CsP (space group P212121, no. 19), C substitutional on P
functional: ML-r2SCAN with HSE06 band edges
remark: further charges may be stable
transition level above valence band (0/-1): 1.2 eV

amorphous Lu/Mg-doped HfO2 (10 cation % Lu and 7 cation % Mg)
functional: ML-r2SCAN with HSE06's shift
remark: a learned potential made the glass; this method failed a lab check
predicted Tauc gap: 5.5 eV

Ir4SiO4S6 (space group I-4, no. 82)
functional: ML-HSE06 hybrid DFT
predicted band gap: 1.3 eV

Ag4Sn3Se8 (space group C222, no. 21)
functional: ML-r2SCAN meta-GGA
remark: without LO-TO splitting
top optical phonon: 241 cm⁻¹